Properties predicted by machine learning (not first-principles results)

| compound | functional | remark | n-SBH [eV] |
|---|---|---|---|
| TiNi in contact with 6H-SiC(0001) | ML-r2SCAN with HSE06 band edges | this method failed a lab check | 0.83 |